Values estimated by a neural network (not simulated directly):

amorphous Si59Ir34P7 oxide
functional: ML-r²SCAN
remark: a learned potential made the glass
static dielectric constant: 5.98

amorphous Al0.39Sc0.25Hf0.22Si0.14O1.44N0.16
functional: ML-r²SCAN
remark: a learned potential made the glass
static dielectric constant: 13.1

amorphous (TiO2)0.639(Bi2O3)0.259(La2O3)0.102
functional: ML-r²SCAN
remark: a learned potential made the glass
static dielectric constant: 28.8

amorphous (La2O3)0.477(Ta2O5)0.393(TiO2)0.131
functional: ML-r²SCAN
remark: a learned potential made the glass
static dielectric constant: 21.5

amorphous Ge82Sb6S12 (at.%)
functional: ML-r²SCAN
remark: a learned potential made the glass
static dielectric constant: 25.1

amorphous Al0.64B0.2Si0.16O0.857N0.482
functional: ML-r²SCAN
remark: a learned potential made the glass
static dielectric constant: 7.9

amorphous Ti70C30 oxynitride with 29% N
functional: ML-r²SCAN
remark: a learned potential made the glass
static dielectric constant: 26.0

amorphous (TiO2)0.463(WO3)0.407(Al2O3)0.13
functional: ML-r²SCAN
remark: a learned potential made the glass
static dielectric constant: 13.4